Output of a DFT surrogate.

[ML-DFT-PBEsol] tetragonal W2Pt15Cu12Fe7V2 (No. 123), (1 0 0) slab: surface energy per unit area = 2.4 J/m2
[ML-DFT-r2SCAN] orthorhombic Au4CaGe2 (No. 65), (1 3 1) slab: work function Φ = 4.5 eV
[ML-DFT-r2SCAN] monoclinic NiI2O6 (No. 4) (remark: without LO-TO splitting): highest Γ-point phonon frequency = 804 cm⁻¹
[ML-r2SCAN+rVV10] amorphous titanium tantalum bismuth oxide (Ta/(Ti+Ta+Bi) = 0.24, Bi/(Ti+Ta+Bi) = 0.15) (remark: a learned potential made the glass): formation energy per atom = -3.0 eV per atom